# Properties predicted by machine learning

When BiScCa [No. 139] is calculated with ML-r2SCAN+rVV10, the unscreened intraband plasma energy is 2.37 eV.